{"formula": "bilayer CaSbSe₃", "xc": "ML-r2SCAN+rVV10", "remark": "this method failed a lab check", "work of separation [J/m²]": 0.317}
{"formula": "Pm-3m MgAg(110) on I4/mmm Pt2Si(112)", "xc": "ML-r2SCAN+rVV10", "remark": "this method failed a lab check", "work of separation [J/m²]": 2.73}